a film of SrHfO3 (010) on Zn3P2 (001) was studied in ML-r²SCAN+rVV10 with HSE06 band edges, where its valence band offset ΔEv (positive if lower in Zn3P2) equals -3.60 eV.
Sc3Cu4Zn2 (C2/m) was studied in ML-r2SCAN, where its heat of formation equals -0.27 eV atom⁻¹.
Within ML-r²SCAN and r²SCAN+rVV10, BaCu2SnSe4 (P3121) is found to have an optical dielectric constant of 9.6.
the AlGaN2 (10-10)/Mo3Si interface was studied in ML-r²SCAN with HSE06 band edges (remark: this method failed a lab check), where its Ec − EF at the interface equals 1.75 eV.
The (10-1) surface of Na2Ra3Sr3Ca2B6N12 (P-1) was studied in ML-r2SCAN, where its γ_surf equals 0.81 J m-2.
Within ML-r2SCAN, the (110) surface of Ca8TaNb3N2 (Im-3m) is found to have a γ_surf of 0.69 J m-2.
Within ML-r2SCAN, Sc4GaCuO8 (C2/m) is found to have an electronic dielectric permittivity εel (r2SCAN meta-GGA) of 4.56.
A neutral Cd vacancy in Ag2CdGeS4 (Pc) (Cd-rich) was studied in ML-r2SCAN, where its formation energy equals 3.26 eV.
The (100) surface of Lu2MnSnS6 (Fdd2) was studied in ML-r²SCAN+rVV10, where its IP equals 5.66 eV.
Nb7SrO9 (P4/mmm) was studied in ML-r2SCAN, where its shear elastic modulus equals 128 GPa.
Within ML-r²SCAN+D3, glassy Se69Ga20Si11 (remark: a learned potential made the glass) is found to have an estimated energy gap excluding band tails of 1.56 eV.
HfGeO4 (I41/a) was studied in ML-HSE06, where its optical dielectric constant equals 4.05.
Zn6Be4Ge5N10 (I4mm) was studied in ML-r2SCAN, where its shear elastic modulus equals 81 GPa.
Within ML-r²SCAN+rVV10, glassy As42Te38Se20 (remark: a learned potential made the glass) is found to have a per-atom formation energy of 0.07 eV atom⁻¹.
Na2HfTe3 (Fddd) was studied in ML-r²SCANh, where its estimated energy gap equals 1.57 eV.
Ni8Fe2Zr9Ge2C (Cmcm) was studied in ML-r2SCAN, where its compression modulus equals 158 GPa.
the Sr0.5Pb0.5Zr0.25Ti0.75O3–BaxCa1−xTiO3 (x = 0.5) heterointerface on a (001) Ba0.5Ca0.5Hf0.25Sn0.75O3 substrate was studied in an ML model of a dielectric-dependent hybrid + spin-orbit coupling (remark: this method failed a lab check), where its valence band offset ΔEv (positive if lower in Ba0.5Ca0.5TiO3) equals 0.62 eV.
Within an ML model of the study of adsorption in HSE06+D4 (starting from r²SCAN's structures), the (311) face of PbRu3HfN3 (C2/m) is found to have an E_ads(H) from HSE06+D4 of -0.84 eV.
a NiTe2 (0001)/HgF2 (111) stack was studied in ML-r²SCAN+rVV10 (remark: this method failed a lab check), where its work of separation equals 0.67 J m-2.
ThC2 (C2/c) was studied in ML-r2SCAN (remark: without LO-TO splitting), where its highest Γ-point phonon frequency equals 1571 1/cm.
Within ML-r2SCAN, Cd/amorphous ZrO2 (remark: a learned potential made the glass) is found to have a W_sep (unrelaxed) of 0.42 J m-2.
Within ML-r²SCAN with HSE06 band edges, the V_O defect in Ta5Y11O28 (C2/m) (in the growth limit that most favours this defect) (remark: further charges may be stable) is found to have a defect formation energy at mid-gap of 1.51 eV.
Within ML-r2SCAN, TiSi on Ga2AsSb(001) is found to have an interfacial energy of 0.93 J m-2.
Within ML-r²SCAN with HSE06 band edges, Cr on Sn's site in TiSn7O16 (Immm) (remark: further charges may be stable) is found to have a (0/-) CTL above the VBM of 2.00 eV.